Estimates for ideal, clean interfaces

| compound | method | remark | interfacial work of separation [J m-2] |
|---|---|---|---|
| cubic LaCd (110) on a tetragonal Ta3B2 (110) substrate | surrogate r2SCAN+rVV10 | - | 2.95 |
| pyrochlore Bi2Ir2O7 (100) on a tetragonal HfSiS (001) substrate | surrogate r2SCAN+rVV10 | - | 1.15 |
| cubic Ir (111) on a half-Heusler YNiSb (110) substrate | surrogate r2SCAN+rVV10 | this method failed a lab check: work of separation | 3.35 |
| P63/mmc Mg(10-10) on P21/c HfO2(111) | surrogate r2SCAN+rVV10 | this method failed a lab check: work of separation | 0.82 |
| bcc Nb (110) on a perovskite CaSnO3 (001) substrate | surrogate r2SCAN+rVV10 | this method failed a lab check: work of separation | 4.01 |
| Fm-3m Cu(110) on I4/mcm Ta2Ni(110) | surrogate r2SCAN+rVV10 | - | 4.38 |
| antiperovskite Ti3AlN (100) on a rhombohedral RbYS2 (0001) substrate | surrogate r2SCAN+rVV10 | this method failed a lab check: work of separation | 0.26 |
| Pm-3m ZrIr3(100) on P6322 Ni3N(0001) | surrogate r2SCAN+rVV10 | - | 4.88 |